Output of a DFT surrogate for known or invented materials.

With ML-r2SCAN+rVV10, we obtain for the lithium tantalate (10−10)/indium (101) interface (remark: this method failed a lab check) a work of separation of 0.46 J/m².
With ML-r2SCAN+rVV10, we obtain for the PdCoO2 (01−12)/gold (001) interface (remark: this method failed a lab check) a work of separation of 1.55 J/m².
With ML-r2SCAN+rVV10, we obtain for Cd(0001) on B-ended VB2(0001) (aluminium diboride structure) (remark: this method failed a lab check) a work of separation of 1.68 J/m².
With ML-r2SCAN+rVV10, we obtain for the SnO2-terminated barium stannate (001)/titanium nitride (001) interface (remark: this method failed a lab check) a work of separation of 2.03 J/m².